Machine-learning estimates, not calculations

At the surrogate r2SCAN+rVV10 level, MgCN2(01-12) (R-3m) covered by LaCuO2(01-12) (R-3m) shows a work of separation of 0.68 J/m2.